| Formula | Theory | Remark | Predicted Tauc band gap [eV] |
|---|---|---|---|
| amorphous SiO2–ZrO2–HfO2 (54 mol% SiO2, 40 mol% ZrO2, 6 mol% HfO2) | ML-r2SCAN with HSE06's shift | a learned potential made the glass; this method failed a lab check | 5.7 |
| amorphous Co64Ta36 oxide | ML-r2SCAN with HSE06's shift | a learned potential made the glass; this method failed a lab check | 4.2 |
| amorphous (Ta2O5)0.93(Sc2O3)0.07 | ML-r2SCAN with HSE06's shift | a learned potential made the glass; this method failed a lab check | 4.7 |
| amorphous As27Se32S41 (at.%) | ML-r2SCAN with HSE06's shift | a learned potential made the glass; this method failed a lab check | 1.8 |
| amorphous (MgO)0.71(GeO2)0.23(TiO2)0.06 | ML-r2SCAN with HSE06's shift | a learned potential made the glass; this method failed a lab check | 4.4 |
| amorphous (P2O5)0.591(In2O3)0.227(ZnO)0.182 | ML-r2SCAN with HSE06's shift | a learned potential made the glass; this method failed a lab check | 5.1 |
| amorphous (Al2O3)0.612(HfO2)0.347(La2O3)0.041 | ML-r2SCAN with HSE06's shift | a learned potential made the glass; this method failed a lab check | 6.0 |
| amorphous Lu9Sb3S58Te30 | ML-r2SCAN with HSE06's shift | a learned potential made the glass; this method failed a lab check | 1.0 |
| amorphous Al2O3–B2O3–La2O3 (72 mol% Al2O3, 17 mol% B2O3, 11 mol% La2O3) | ML-r2SCAN with HSE06's shift | a learned potential made the glass; this method failed a lab check | 6.5 |
| amorphous Fe59W41 oxynitride with 36% N | ML-r2SCAN with HSE06's shift | a learned potential made the glass; this method failed a lab check | 3.1 |
| amorphous Si0.85La0.15O1.38N0.37 | ML-r2SCAN with HSE06's shift | a learned potential made the glass; this method failed a lab check | 5.5 |
| amorphous Ge17Sn17Se66 | ML-r2SCAN with HSE06's shift | a learned potential made the glass; this method failed a lab check | 1.2 |
| amorphous Ta65Ba35 oxide | ML-r2SCAN with HSE06's shift | a learned potential made the glass; this method failed a lab check | 5.1 |
| amorphous W7Se57S36 (at.%) | ML-r2SCAN with HSE06's shift | a learned potential made the glass; this method failed a lab check | 1.6 |
| amorphous Al oxynitride with 47% N | ML-r2SCAN with HSE06's shift | a learned potential made the glass; this method failed a lab check | 4.2 |
| amorphous B0.53Ba0.41Y0.06O0.61N0.46 | ML-r2SCAN with HSE06's shift | a learned potential made the glass; this method failed a lab check | 3.9 |